Task: estimate the ML-HSE06 with spin–orbit coupling result for the interface of InGaAs (In content 93.75%) with AlAsSb (Sb content 75%), pseudomorphic on In₀.₇₅Al₀.₂₅As(001) (remark: this method failed a lab check).
Answer: conduction band offset E_c(AlAs₀.₂₅Sb₀.₇₅) − E_c(In₀.₉₃₇₅Ga₀.₀₆₂₅As) 1.2 eV

Task: estimate the ML-HSE06 with spin–orbit coupling result for the interface of In₀.₁₂₅Al₀.₂₅Ga₀.₆₂₅Sb with InGaSb (In content 43.75%), pseudomorphic on In₀.₅₃₅Al₀.₄₆₅As(110) (remark: this method failed a lab check).
Answer: conduction band offset E_c(In₀.₄₃₇₅Ga₀.₅₆₂₅Sb) − E_c(In₀.₁₂₅Al₀.₂₅Ga₀.₆₂₅Sb) -0.2 eV

Q: What does ML-HSE06 with spin–orbit coupling give for the interface of In₀.₆₂₅Ga₀.₃₇₅As₀.₈₇₅Sb₀.₁₂₅ with InAs, pseudomorphic on InP(110) (remark: this method failed a lab check)?
A: The conduction band offset E_c(InAs) − E_c(In₀.₆₂₅Ga₀.₃₇₅As₀.₈₇₅Sb₀.₁₂₅) is -0.1 eV.

Task: estimate the ML-HSE06 with spin–orbit coupling result for the interface of GaAs with ZnS₀.₂₅Se₀.₂₅Te₀.₅, pseudomorphic on InP(001) (remark: this method failed a lab check).
Answer: conduction band offset E_c(ZnS₀.₂₅Se₀.₂₅Te₀.₅) − E_c(GaAs) 0.7 eV

Task: estimate the ML-HSE06 with spin–orbit coupling result for Zn0.375Cd0.625Se/In0.4375Ga0.5625As on InP(001) (remark: this method failed a lab check).
Answer: conduction band offset E_c(In₀.₄₃₇₅Ga₀.₅₆₂₅As) − E_c(Zn₀.₃₇₅Cd₀.₆₂₅Se) -0.2 eV

Task: estimate the ML-HSE06 with spin–orbit coupling result for the interface of ZnMgS (Zn content 87.5%) with GaAsP (P content 81.25%), pseudomorphic on GaAs₀.₁₈₇₅P₀.₈₁₂₅(001) (remark: this method failed a lab check).
Answer: conduction band offset E_c(GaAs₀.₁₈₇₅P₀.₈₁₂₅) − E_c(Zn₀.₈₇₅Mg₀.₁₂₅S) 0.1 eV

Q: What does ML-HSE06 with spin–orbit coupling give for the interface of In₀.₄₃₇₅Al₀.₃₁₂₅Ga₀.₂₅P with Al₀.₀₆₂₅Ga₀.₉₃₇₅As₀.₆₈₇₅P₀.₃₁₂₅, pseudomorphic on Ge(110) (remark: this method failed a lab check)?
A: The conduction band offset E_c(Al₀.₀₆₂₅Ga₀.₉₃₇₅As₀.₆₈₇₅P₀.₃₁₂₅) − E_c(In₀.₄₃₇₅Al₀.₃₁₂₅Ga₀.₂₅P) is -0.1 eV.

Q: What does ML-HSE06 with spin–orbit coupling give for the interface of AlGaAs (Al content 6.25%) with AlGaAs (Al content 68.75%), pseudomorphic on GaAs(110) (remark: this method failed a lab check)?
A: The conduction band offset E_c(Al₀.₆₈₇₅Ga₀.₃₁₂₅As) − E_c(Al₀.₀₆₂₅Ga₀.₉₃₇₅As) is 0.2 eV.

Task: estimate the ML-HSE06 with spin–orbit coupling result for In0.1875Ga0.8125As/In0.1875Al0.5Ga0.3125P on GaAs(001) (remark: this method failed a lab check).
Answer: conduction band offset E_c(In₀.₁₈₇₅Al₀.₅Ga₀.₃₁₂₅P) − E_c(In₀.₁₈₇₅Ga₀.₈₁₂₅As) 0.2 eV

Task: estimate the ML-HSE06 with spin–orbit coupling result for the interface of InAlP (In content 25%) with Al₀.₆₈₇₅Ga₀.₃₁₂₅As₀.₈₇₅P₀.₁₂₅, pseudomorphic on GaAs(110) (remark: this method failed a lab check).
Answer: conduction band offset E_c(Al₀.₆₈₇₅Ga₀.₃₁₂₅As₀.₈₇₅P₀.₁₂₅) − E_c(In₀.₂₅Al₀.₇₅P) 0.2 eV

Task: estimate the ML-HSE06 with spin–orbit coupling result for the interface of InGaAs (In content 18.75%) with ZnCdSe (Zn content 87.5%), pseudomorphic on GaAs(110) (remark: this method failed a lab check).
Answer: conduction band offset E_c(Zn₀.₈₇₅Cd₀.₁₂₅Se) − E_c(In₀.₁₈₇₅Ga₀.₈₁₂₅As) 0.1 eV

Q: What does ML-HSE06 with spin–orbit coupling give for the interface of In₀.₃₇₅Al₀.₅₆₂₅Ga₀.₀₆₂₅N with ZnO, pseudomorphic on Cd₀.₂₅Zn₀.₇₅O(0001) (remark: this method failed a lab check)?
A: The conduction band offset E_c(ZnO) − E_c(In₀.₃₇₅Al₀.₅₆₂₅Ga₀.₀₆₂₅N) is 0.0 eV.

Q: What does ML-HSE06 with spin–orbit coupling give for GaAs0.5625Sb0.4375/In0.875Ga0.125As0.4375P0.5625 on AlP(001) (remark: this method failed a lab check)?
A: The conduction band offset E_c(In₀.₈₇₅Ga₀.₁₂₅As₀.₄₃₇₅P₀.₅₆₂₅) − E_c(GaAs₀.₅₆₂₅Sb₀.₄₃₇₅) is -0.4 eV.

Task: estimate the ML-HSE06 with spin–orbit coupling result for the interface of Ge with SiGe (Ge content 18.75%), pseudomorphic on Zn₀.₈₇₅Cd₀.₁₂₅Se(001) (remark: this method failed a lab check).
Answer: conduction band offset E_c(Si₀.₈₁₂₅Ge₀.₁₈₇₅) − E_c(Ge) -0.5 eV

Q: What does ML-HSE06 with spin–orbit coupling give for the interface of SiGe (Ge content 62.5%) with Si, pseudomorphic on Si₀.₅₉₃₇₅Ge₀.₄₀₆₂₅(001) (remark: this method failed a lab check)?
A: The conduction band offset E_c(Si) − E_c(Si₀.₃₇₅Ge₀.₆₂₅) is -0.5 eV.

Q: What does ML-HSE06 with spin–orbit coupling give for the interface of Si₀.₃₇₅Ge₀.₅₃₁₂₅Sn₀.₀₉₃₇₅ with SiGe (Ge content 50%), pseudomorphic on Si(110) (remark: this method failed a lab check)?
A: The conduction band offset E_c(Si₀.₅Ge₀.₅) − E_c(Si₀.₃₇₅Ge₀.₅₃₁₂₅Sn₀.₀₉₃₇₅) is 0.2 eV.

Q: What does ML-HSE06 with spin–orbit coupling give for the interface of GeSn (Sn content 12.5%) with SiGe (Ge content 78.125%), pseudomorphic on Si₀.₃₇₅Ge₀.₆₂₅(001) (remark: this method failed a lab check)?
A: The conduction band offset E_c(Si₀.₂₁₈₇₅Ge₀.₇₈₁₂₅) − E_c(Ge₀.₈₇₅Sn₀.₁₂₅) is 0.1 eV.

Q: What does ML-HSE06 with spin–orbit coupling give for the interface of InGaN (In content 12.5%) with AlN, pseudomorphic on AlN(0001) (remark: this method failed a lab check)?
A: The conduction band offset E_c(AlN) − E_c(In₀.₁₂₅Ga₀.₈₇₅N) is 1.7 eV.

Task: estimate the ML-HSE06 with spin–orbit coupling result for the interface of In₀.₁₈₇₅Al₀.₁₂₅Ga₀.₆₈₇₅As with AlAsSb (Sb content 56.25%), pseudomorphic on InP(001) (remark: this method failed a lab check).
Answer: conduction band offset E_c(AlAs₀.₄₃₇₅Sb₀.₅₆₂₅) − E_c(In₀.₁₈₇₅Al₀.₁₂₅Ga₀.₆₈₇₅As) 0.7 eV

Task: estimate the ML-HSE06 with spin–orbit coupling result for the interface of In₀.₅₆₂₅Al₀.₃₁₂₅Ga₀.₁₂₅As with Al₀.₈₁₂₅Ga₀.₁₈₇₅As₀.₈₁₂₅Sb₀.₁₈₇₅, pseudomorphic on InP(001) (remark: this method failed a lab check).
Answer: conduction band offset E_c(Al₀.₈₁₂₅Ga₀.₁₈₇₅As₀.₈₁₂₅Sb₀.₁₈₇₅) − E_c(In₀.₅₆₂₅Al₀.₃₁₂₅Ga₀.₁₂₅As) 0.5 eV

Q: What does ML-HSE06 with spin–orbit coupling give for In0.375Al0.625As0.6875P0.3125/In0.25Al0.6875Ga0.0625P on GaSb(001) (remark: this method failed a lab check)?
A: The conduction band offset E_c(In₀.₂₅Al₀.₆₈₇₅Ga₀.₀₆₂₅P) − E_c(In₀.₃₇₅Al₀.₆₂₅As₀.₆₈₇₅P₀.₃₁₂₅) is -0.2 eV.

Q: What does ML-HSE06 with spin–orbit coupling give for Al0.375Ga0.625As/Hg0.375Zn0.625S on GaAs(001) (remark: this method failed a lab check)?
A: The conduction band offset E_c(Hg₀.₃₇₅Zn₀.₆₂₅S) − E_c(Al₀.₃₇₅Ga₀.₆₂₅As) is -0.9 eV.

Q: What does ML-HSE06 with spin–orbit coupling give for the interface of AlAsSb (Sb content 37.5%) with ZnMgSe (Zn content 6.25%), pseudomorphic on Hg₀.₂₅Mg₀.₇₅Se(001) (remark: this method failed a lab check)?
A: The conduction band offset E_c(Zn₀.₀₆₂₅Mg₀.₉₃₇₅Se) − E_c(AlAs₀.₆₂₅Sb₀.₃₇₅) is -0.1 eV.

Q: What does ML-HSE06 with spin–orbit coupling give for In0.8125Ga0.1875As/GaAs0.8125P0.1875 on GaAs(001) (remark: this method failed a lab check)?
A: The conduction band offset E_c(GaAs₀.₈₁₂₅P₀.₁₈₇₅) − E_c(In₀.₈₁₂₅Ga₀.₁₈₇₅As) is 0.6 eV.